Surrogate-model predictions

[ML-predicted r2SCAN+rVV10] Bi(0001)/HfN(100): work of separation = 0.96 J/m^2
[ML-predicted r2SCAN+rVV10] Pm-3m YbPd(110) on P4/mmm TiAlN2(001) [rock salt (100)]: work of separation = 1.76 J/m^2
[ML-predicted r2SCAN+rVV10] Sr3V2O8(01-15)/AgAuF4(100): work of separation = 0.7 J/m^2
[ML-predicted r2SCAN+rVV10] Na2S5(110)/SiGe(110): work of separation = 1.09 J/m^2
[ML-predicted r2SCAN+rVV10] Mo3B2(110)/Fe3Al(100): work of separation = 5.52 J/m^2
[ML-predicted r2SCAN+rVV10] AgGaSe2(110)/MgMoO4(110): work of separation = 0.43 J/m^2
[ML-predicted r2SCAN+rVV10] Au(111) on a Zr-terminated Zr2SnC(0001) (211 MAX structure) substrate (remark: this method has passed no lab check, and failed one on pairs that react): work of separation = 3.92 J/m^2
[ML-predicted r2SCAN+rVV10] Re(0001) on a Ga2O3(11−20) (corundum structure) substrate (remark: this method failed a lab check: a work of adhesion's change between two substrates): work of separation = 2.04 J/m^2
[ML-predicted r2SCAN+rVV10] Ga(010) on HfO2(001) (baddeleyite structure) (remark: this method failed a lab check: a work of adhesion's change between two substrates): work of separation = 1.09 J/m^2
[ML-predicted r2SCAN+rVV10] Ni(110)/ScTe(10-13): work of separation = 3.18 J/m^2
[ML-predicted r2SCAN+rVV10] Pcca BiGaO3(100) on Fm-3m CsH(100): work of separation = 0.74 J/m^2
[ML-predicted r2SCAN+rVV10] ScPd3(111)/Sr3V2O8(0001) (remark: this method failed a lab check: work of separation): work of separation = 1.27 J/m^2